| Formula | Space group | Method | E_b (electron polaron) [meV] |
|---|---|---|---|
| B3AlO6 | R-3 | ML-r2SCAN | 300 |
| NaNdTe2 | Fd-3m | ML-r2SCAN+rVV10 and r2SCAN | 28 |
| Ag2MgGeS4 | I-42m | ML-r2SCAN+rVV10 and r2SCAN | 18 |
| Rb2Nd4Cu3S9 | P-1 | ML-r2SCAN | 64 |
| Tm3Au3Bi4 | I-43d | ML-r2SCAN | 0 |
| BaCa6O(AsO4)4 | R-3m | ML-r2SCAN | 151 |
| BeAl2Si2O8 | C2/c | ML-r2SCAN | 186 |
| ZnC4N2H4Cl2 | C2/m | ML-r2SCAN+rVV10 and r2SCAN | 115 |